Compound & Symmetry & Case & Functional & Remark & Donor level (+1/0) above Ev [eV] \\
\hline
Cs2Sr2CaAuS5 & Cmmm & interstitial Au & ML-r2SCAN with HSE06 band edges & further charges may be stable & 0.96 \\
Sn3Te2S10 & C2/m & Sb on Te's site & ML-DFT-HSE06 & further charges may be stable & 0.77 \\
Cd3MgTe4 & I-42m & point defect Al_Mg & ML-r2SCAN+rVV10 with HSE06 band edges & further charges may be stable & 1.99 \\
Mo4Y2O15 & P21/c & point defect Zr_Y & ML-r2SCAN with HSE06 band edges & further charges may be stable & 3.82 \\
MgSiAs2 & I-42d & As vacancy & ML-r2SCAN with HSE06 band edges & further charges may be stable & 0.63 \\
ScAu3O6 & P-1 & point defect Br_O & ML-r2SCAN with HSE06 band edges & further charges may be stable & 1.73 \\
BAs & P63mc & As on B's site & ML-DFT-HSE06 & further charges may be stable & 0.97 \\
AlTlLi2Se4 & I-4 & point defect Ti_Al & ML-r2SCAN+rVV10 with HSE06 band edges & further charges may be stable & 1.66 \\
antifluorite K2Te & - & point defect F_Te & ML-DD-RSH-CAM & further charges may be stable & 2.99 \\
BiGa2P & I-42d & point defect Sn_Ga & ML-DFT-HSE06 & further charges may be stable & 0.73 \\
Ba2TiO3F2 & P4/nmm & O vacancy & ML-DFT-HSE06 & further charges may be stable & 3.39 \\
Ga2GeTe & I-42d & point defect Si_Ga & ML-DFT-HSE06 & further charges may be stable & 1.09 \\
Zn3SiO5 & P4/nmm & point defect Li_Zn & ML-DD-RSH-CAM & further charges may be stable & 1.04 \\
Mg4TiN4 & P21/c & O on N's site & ML-DFT-HSE06 & further charges may be stable & 2.80 \\
Ca2BaSe3 & P-3m1 & point defect V_Se & ML-r2SCAN+rVV10 with HSE06 band edges & further charges may be stable & 2.50 \\
NbI2Cl2 & Immm & Se on Cl's site & ML-r2SCAN+rVV10 with HSE06 band edges & further charges may be stable & 0.51 \\
SnMgF6 & R-3 & point defect Be_Sn & ML-r2SCAN with HSE06 band edges & further charges may be stable & 2.03 \\
Ba2ScSbO6 & I4/m & Gd on Ba's site & ML-DFT-HSE06 & further charges may be stable; 4f levels left out & 4.58 \\
SnHf3O8 & P2 & point defect Mg_Hf & ML-DFT-HSE06 & further charges may be stable & 0.90 \\
C21H21OP & R3 & point defect V_O & ML-DD-RSH-CAM & further charges may be stable & 1.99 \\
Bi3Al5O12 & Ia-3d & Cr on Al's site & ML-r2SCAN with HSE06 band edges & further charges may be stable & 2.46 \\
MgHg3S4 & P-43m & point defect S_Hg & ML-r2SCAN+rVV10 with HSE06 band edges & further charges may be stable & 0.68 \\
PtSi3P2 & P1 & S on P's site & ML-r2SCAN with HSE06 band edges & further charges may be stable & 0.97 \\
Cu2Gd2O2TeS & P4mm & point defect V_O & ML-r2SCAN with HSE06 band edges & further charges may be stable & 1.37 \\